Properties predicted by machine learning for materials that may not exist:

ML-r²SCAN and r²SCAN+rVV10 predicts that Te12H16LiBF4N4O2 (space group P-4, No. 81) has an εs of 14.7.
ML-r²SCAN predicts that the (010) facet of YGaN2 (space group Pna2_1, No. 33) has a VBM depth below vacuum of 3.70 eV.
ML-r²SCAN predicts that the (510) facet of CoAu (space group C2/m, No. 12) has a work function Φ of 4.92 eV.
ML-r²SCAN+U gives BiFe(NO4)2 (space group I-4m2, No. 119) a predicted band-gap energy of 2.03 eV.
ML-r²SCAN+rVV10 predicts that SrThAl32Sb40 (space group P2_1, No. 4) has a predicted band-gap energy of 0.41 eV.
ML-r²SCAN predicts that the (101) surface of Pb2ReO5 (space group Pnma) (from the bulk band edges) has a VBM depth below vacuum of 4.23 eV.
ML-r²SCAN gives Pb5Zr4SnO15 (space group Cm) an εs of 63.0.
ML-HSE06 gives the (10-12) facet of Ba2SnTe3 (space group P-3m1, No. 164) (from the bulk band edges) a VBM depth below vacuum of 4.42 eV.
ML-r²SCAN+rVV10 with HSE06 band edges predicts that the In (101)/NaCl (110) interface has a Schottky barrier Φn of 2.55 eV.
ML-r²SCAN+rVV10 predicts that the (0001) surface of BaCaTe2 (space group P-3m1) (from the bulk band edges) has a VBM depth below vacuum of 3.81 eV.
ML-r²SCAN predicts that the PdSi/ZnS (110) contact has an interface energy per unit area of 1.07 J/m^2.
ML-r²SCAN+rVV10 with HSE06 band edges gives Ce substituting for Sn in ordered SnTe0.25Se0.75 (space group P2_13, No. 198) (remark: further charges may be stable) a transition level ε(0/+1) measured from the VBM of 0.92 eV.
ML-r²SCAN with HSE06 band edges gives the CoSb/Ga2AsSb (001) contact (remark: this method failed a lab check) a Schottky barrier Φn of 0.22 eV.
ML-r²SCAN+rVV10 with HSE06 band edges predicts that the tetragonal MoB (001)/cubic SrTiO3 (100) interface (remark: this method failed a lab check) has a Schottky barrier Φn of 0.52 eV.
ML-r²SCAN gives Ba2AgGaS4 (space group P2_1/c, No. 14) a high-frequency dielectric constant ε∞ (r2SCAN) of 5.33.
ML-r²SCAN+rVV10 with HSE06 band edges predicts that Fm-3m Rb2S(111) on P-3m1 Ge2As2Te5(0001) has a valence band lineup (film measured from the substrate) of -0.03 eV.